* Mg$_{5}$Zn$_{5}$Cd$_{2}$S$_{12}$ (space group I4/mmm, no. 139), neutral missing sulfur atom, S-rich chemical potentials: ML-DFT (r2SCAN) formation energy 2.76 eV
* Rb$_{3}$Co$_{15}$Ge$_{5}$B$_{16}$ (space group I4/mmm, no. 139), neutral missing germanium atom, Ge-rich chemical potentials: ML-DFT (r2SCAN) formation energy 2.15 eV
* Ba$_{2}$InSe$_{4}$ (space group P2$_{1}$/m, no. 11), neutral missing indium atom, In-rich chemical potentials: ML-r2SCAN+rVV10 formation energy 2.43 eV
* SrTa$_{4}$O$_{6}$ (space group P4/mmm, no. 123), neutral missing strontium atom, Sr-rich chemical potentials: ML-DFT (r2SCAN) formation energy 2.70 eV
* Sc$_{4}$ZrN$_{2}$ (space group I4/mmm, no. 139), neutral missing scandium atom, Sc-rich chemical potentials: ML-DFT (r2SCAN) formation energy 2.26 eV
* ordered ZnSn$_{0.5}$Si$_{0.5}$P$_{2}$ (space group I$\bar{4}$, no. 82), neutral missing phosphorus atom, P-rich chemical potentials: ML-DFT (r2SCAN) formation energy 2.54 eV
* ScTi$_{2}$N$_{3}$ (space group C2/m, no. 12), neutral missing nitrogen atom, N-rich chemical potentials: ML-DFT (r2SCAN) formation energy 3.51 eV
* Ra$_{2}$Th$_{2}$O$_{7}$ (space group Imma, no. 74), neutral missing thorium atom, Th-rich chemical potentials: ML-DFT (r2SCAN) formation energy 14.68 eV
* Ti$_{2}$IrHg$_{2}$ (space group I4/mmm, no. 139), neutral missing mercury atom, Hg-rich chemical potentials: ML-DFT (r2SCAN) formation energy 0.74 eV
* FeNbO$_{4}$ (space group P$\bar{1}$, no. 2), neutral missing oxygen atom, O-rich chemical potentials: ML-DFT (r2SCAN) formation energy 4.08 eV
* ThRhIn (space group P$\bar{6}$2m, no. 189), neutral missing thorium atom, Th-rich chemical potentials: ML-DFT (r2SCAN) formation energy 3.58 eV
* ZnGa$_{2}$O(SeO$_{3}$)$_{3}$ (space group Pmna, no. 53), neutral missing gallium atom, Ga-rich chemical potentials: ML-DFT (r2SCAN) formation energy 8.18 eV
* NpH$_{3}$CPO$_{5}$ (space group P$\bar{1}$, no. 2), neutral missing carbon atom, C-rich chemical potentials: ML-DFT (r2SCAN) formation energy 0.81 eV
* TaAg$_{2}$ (space group Immm, no. 71), neutral missing silver atom, Ag-rich chemical potentials: ML-DFT (LDA) formation energy 1.38 eV
* Cu$_{2}$Sc$_{3}$HfS$_{8}$ (space group Pmna, no. 53), neutral missing sulfur atom, S-rich chemical potentials: ML-DFT (r2SCAN) formation energy 1.74 eV
* Sc4AuC2N (space group R-3m), neutral N vacancy, N-rich: ML-DFT (r2SCAN) formation energy 4.04 eV